These calculated values have been blurred a little, so none is exact.

In the case of substitutional C on Ge or Si sites at the Si0.75Ge0.25/Si(001) interface (2D concentration of 1.69×10¹⁴ atoms per cm²) (remark: the alloy is an ordered stand-in), the E(impurity at interface) − E(impurity in bulk Si) from approximate r²SCAN is 0.02 eV.
Our approximate r²SCAN estimate of the segregation free energy at grain boundaries (ΔF_seg) for P solute in hcp Co at 800 K is about -0.16 eV.
The short answer is that the approximate r2SCAN with HSE06 band edges hole barrier height for silicon(110) covered by Pt7Cu (remark: this method failed its lab check) is about 0.76 eV.
Approximate r²SCAN | substitutional Tl on Ge or Si sites at the Si0.5Ge0.5/Ge(001) interface (2D concentration of 1.55×10¹⁴ atoms per cm²) (remark: the alloy is an ordered stand-in) | impurity segregation energy (interface minus bulk Si0.5Ge0.5) | -0.22 eV
With exchange and correlation described by approximate r²SCAN, the lowest total energy found for defects 4.41 Å apart minus that of the nearest pair in the +1 charge state for the (v_{O} + K_{Sn}) complex in alpha-stannous oxide (P4/nmm, No. 129) is -0.15 eV.
Here the energy of the highest saddle point for an impurity jump for diffusion of oxygen-site chlorine via oxygen vacancies in β-gallium(III) oxide (triply positive) (remark: The guest and the vacancy have formal charges of one sign, so they may repel, and be kept together only by the definition) is given by approximate HSE06 as about 1.6 eV.
For the conduction band discontinuity ΔEc (positive if higher in the film) of the P4/nmm lanthanum fluorosulfide (001)/F-43m gallium nitride (100) heterojunction, approximate r2SCAN+rVV10 with HSE06 band edges yields about -0.8 eV.
Evaluating the metastable (+1/0) charge transition level below the CBM for the (H_{i} + Si_{Sc}) complex in cubic scandia with approximate HSE06 gives about 3.25 eV.
If approximate r²SCAN is used for diffusion of nickel-site titanium via nickel vacancies in fluorite-type nickel disilicide (remark: In r2SCAN the search met a form with two or more host atoms on other elements' sites, 1.3 eV under the path's top; The r2SCAN search in 96 sites also met a path whose top is at only about 2.2 eV), the resulting energy of the highest saddle point for an impurity jump is about 2.44 eV.
Q: What is the approximate r2SCAN with HSE06 band edges electron barrier height for HfNi2Ga on N-terminated diamond(001) (remark: this method failed its lab check)? A: 3.9 eV.
For the interface separation energy of Fm-3m silver(110) on Pnma lanthanum rhodate (001) (remark: this method failed a lab check: work of separation), approximate r2SCAN+rVV10 yields about 1.86 J/m².
Entry for substitutional S on Ge or Si sites at the Si0.75Ge0.25/Si(110) interface (2D concentration of 1.19×10¹⁴ atoms per cm²) (remark: the alloy is an ordered stand-in): approximate HSE06 site energy w.r.t. the main interface site (substituting for Ge, 1st Si0.75Ge0.25 atomic layer) = about 0.03 eV.
As for I41/amd ZrSiO4(100) on P-3m1 AgScSe2(10-10), the conduction band discontinuity ΔEc (positive if higher in the film) with approximate r2SCAN+rVV10 with HSE06 band edges comes out at 1.3 eV.
The approximate r²SCAN number for the ΔEm for 3D migration of Sb_{i} migration in zinc-blende boron arsenide (singly positive) is 3.2 eV.
Method: approximate r²SCAN; property: activation barrier for 3D migration (upper bound); structure: Fe migration by the vacancy mechanism in La2O3 (P-3m1, hexagonal, on La's site, paired with a vacancy of La, charge -3, unpaired electrons: 5); value: about 2.6 eV.
